Surrogate-model predictions for known or invented materials

compound	space group	theory	remark	top zone-centre optical mode [cm⁻¹]
Sr$_9$Fe$_2$Zn$_4$O$_{14}$	C2/m	ML-r2SCAN	without LO-TO splitting	635